Rough figures, taken from calculations and perturbed at random.

The interfacial segregation energy relative to bulk Al0.5Ga0.5As that approximate HSE assigns to Mg in place of Al or Ga at the interface of Al0.5Ga0.5As on GaAs(001) (1.56×10¹⁴ per cm²) is -0.08 eV.
For a system consisting of the phosphorus-aluminum pair (P_Ge–Al_Ge) in Ge, the approximate r²SCAN lowest calculated energy vs. the NN pair (charge 0, separation 4.01 Å) is 0.61 eV.
With approximate r²SCAN, the 3D migration energy Em (upper bound) for N migration by the interstitial mechanism in InGaZnO4 (P2/m, ordered crystalline, charge -1) is 2.41 eV.
Our approximate r²SCAN+rVV10 with HSE06 band edges estimate of the valence-band offset (In2Se3-oct minus In2Se3-tet) for an In2Se3-tet/In2Se3-oct van der Waals heterostructure (remark: unreliable, as it has next to no gap; this method failed a lab check: barrier for holes) is -1.25 eV.
